Approximate values from a learned model for known or invented materials:

ML-r2SCAN+rVV10 run on tetragonal Ti2Nb6AlCu (space group P4/nmm, no. 129) finished: ΔEf = -0.1 eV atom⁻¹
ML-r²SCAN run on rhombohedral HfTiRu4Ge2 (space group R-3m, no. 166) finished: static dielectric constant ε0 = 57
ML-LDA run on tetragonal TiNiCu (space group P4/nmm, no. 129) finished: bulk modulus B0 = 192 GPa
ML-HSE06 run on monoclinic K3La2SbO6 (space group C2/m, no. 12) finished: predicted band gap = 3.7 eV
an ML model of a dielectric-dependent hybrid with spin–orbit coupling run on interface of β-Al0.25In0.25Ga1.5O3 with β-Al1.25Ga0.75O3 grown on β-In0.5Ga1.5O3(001) (remark: this method failed a lab check) finished: band offset VBM(β-Al0.25In0.25Ga1.5O3) − VBM(β-Al1.25Ga0.75O3) = 0.2 eV
ML-r2SCAN+U run on Cu16TiSi15O48 (space group P1) finished: predicted band gap = 2.1 eV
ML-r2SCAN+rVV10 with HSE06 band edges run on Al3Sc(111) on ThO2(110) (fluorite structure) finished: n-type barrier height = 2.3 eV
ML-r2SCAN+rVV10 run on rhombohedral In2SiTe (space group R3m, no. 160) finished: modulus of elasticity in shear = 22 GPa
ML-r²SCAN run on Ta2Ir3In (space group P-3m1) finished: bulk modulus B0 = 252 GPa
ML-r²SCAN run on amorphous 84.8SrO-8.7Y2O3-6.5TiO2 (mol%) (remark: a learned potential made the glass) finished: low-frequency dielectric constant = 15
ML-r2SCAN+rVV10 run on cubic RbI(100)/cubic GaAs(111)B stack, coincidence cell 2 (remark: this method failed a lab check) finished: ideal work of separation (W_sep) = 0.3 J m⁻²
ML-r2SCAN with HSE06's shift run on amorphous Hf56Ba33Bi11 oxide (remark: a learned potential made the glass; this method failed a lab check) finished: predicted Tauc optical gap = 4.4 eV
ML-r2SCAN+rVV10 with HSE06 band edges run on SnSe monolayer in contact with NbSe2 (remark: this method failed a lab check) finished: n-type barrier height = 1.6 eV
ML-r2SCAN+rVV10 run on cubic CsRbSn2Bi2 (space group I4_132, no. 214) finished: modulus of elasticity in shear = 10 GPa
ML-HSE06 with spin–orbit coupling run on Al0.5625Ga0.4375P/In0.5625Al0.4375P on GaAs(001) (remark: this method failed a lab check) finished: band offset CBM(In0.5625Al0.4375P) − CBM(Al0.5625Ga0.4375P) = 0.3 eV
ML-r2SCAN+rVV10 run on cubic NaCa3GeSe3 (space group I-43m, no. 217), Na and Ge on each other's sites, charge: 0 finished: energy required to interchange two atoms on nearby lattice sites = 1.8 eV
ML-r2SCAN+rVV10 run on tetragonal TmOCl (space group P4/nmm, no. 129) finished: conduction-band effective mass = 0.6 m₀
ML-r²SCAN run on tetragonal LaMg2Rh2 (space group I4/mmm, no. 139) finished: bulk modulus B0 = 82 GPa
ML-HSE06 run on monoclinic hafnium diphosphate (space group P2_1/c, no. 14), P self-interstitial (remark: further charges may be stable) finished: (0/+) donor level above the valence band = 4.7 eV
ML-r²SCAN run on (110) cubic HfMgCuIn surface (space group F-43m, no. 216) finished: workfunction = 4.2 eV
ML-r²SCAN run on orthorhombic Sr3TaTiIn3N8 (space group Amm2, no. 38) finished: modulus of elasticity in shear = 46 GPa
ML-r2SCAN+rVV10 run on (20-1) monoclinic Sr5PbTe6 surface (space group C2/m, no. 12) finished: surface energy γ = 0.5 J m⁻²
ML-r2SCAN+rVV10 run on amorphous Si23B55N22 (mass density 3.125 g cm⁻³) (remark: a learned potential made the glass) finished: E-modulus = 363 GPa
ML-r²SCAN run on Hf3Ni–HfO2 interface (remark: a learned potential made the glass; this method failed a lab check) finished: Φm,eff = 3.5 eV